Estimated by a model fitted to DFT

With surrogate HSE, we obtain for tellurium-vacancy-assisted migration of tellurium-site fluorine in CdTe (space group F-43m) (zinc-blende, q=-1) a migration barrier of 1.74 eV. With ML-HSE, we obtain for B on Hf's site next to a vacancy of O in monoclinic HfO2 (space group P21/c) (remark: shallow levels aren't counted) an E(1-/2-) - E_VBM of 5.06 eV. With ML-predicted r²SCAN, we obtain for germanium-vacancy-assisted migration of germanium-site iron in Ge (space group Fd-3m) (diamond-cubic, q=-1) a migration barrier of 0.88 eV. Calculations on a complex of fluorine incorporated on the arsenic sublattice and magnesium incorporated on the gallium sublattice in zinc blende GaAs (space group F-43m) with ML-predicted HSE (remark: shallow levels aren't counted) yield an E_CBM - E(0/1-) of 0.39 eV. Calculations on a complex of tungsten incorporated on the germanium sublattice and interstitial nickel in tetragonal GeO2 with ML-estimated HSE (remark: shallow levels aren't counted) yield an E(1+/0) - E_VBM of 3.2 eV. Calculations on chromium interstitial migration in ZnSe (space group F-43m) (zinc-blende, q=+2) with ML-r²SCAN yield a migration barrier of 0.7 eV. With ML-estimated HSE, we obtain for a complex of tantalum incorporated on the zirconium sublattice and interstitial copper in monoclinic ZrO2 (space group P21/c) (remark: shallow levels aren't counted) an E(0/1-) - E_VBM of 4.76 eV. Calculations on Au on Si's site next to Zn on Si's site in diamond cubic Si (space group Fd-3m) with ML-HSE yield an E_b (energy cost of separating the pair) for Au_Si^{×} + Zn_Si′ -> (Au_Si–Zn_Si)′ of 1.61 eV. Calculations on a complex of indium incorporated on the aluminum sublattice and antimony incorporated on the lanthanum sublattice in rhombohedral AlLaO3 (space group R-3c) with ML-predicted HSE (remark: shallow levels aren't counted) yield an E_CBM - E(0/2-) of 0.72 eV. Calculations on Ti on Al's site next to interstitial Li in α-Al2O3 (space group R-3c) with estimated HSE yield an E_b (energy cost of separating the pair) for Ti_Al′ + Li_i^{•} -> (Ti_Al–Li_i)^{×} of 0.95 eV. Calculations on La on Ti's site next to Nb on Ti's site in rutile TiO2 (space group P42/mnm) with ML-predicted HSE (remark: shallow levels aren't counted) yield an E(1+/0) - E_VBM of 0.45 eV. With estimated HSE, we obtain for a complex of carbon incorporated on the nitrogen sublattice and zirconium incorporated on the silicon sublattice in sinoite (Si2N2O) (remark: shallow levels aren't counted) an E(1+/0) - E_VBM of 0.45 eV. With surrogate HSE, we obtain for a complex of fluorine incorporated on the oxygen sublattice and phosphorus incorporated on the oxygen sublattice in α-BeO an E_b (energy cost of separating the pair) for F_O′ + P_O′ -> (F_O–P_O)′′ of 0.36 eV. With estimated r²SCAN, we obtain for argon interstitial migration in ordered Hf0.5Zr0.5O2 (space group Pc) (ordered ferroelectric, q=0) a migration barrier of 1.52 eV. Calculations on titanium interstitial migration in ZnO (space group P63mc) (wurtzite, q=+2) with surrogate HSE yield a migration barrier of 1.17 eV. Calculations on a complex of iron incorporated on the boron sublattice and zinc incorporated on the boron sublattice in c-BN with ML-predicted HSE (remark: shallow levels aren't counted) yield an E(1+/0) - E_VBM of 0.79 eV.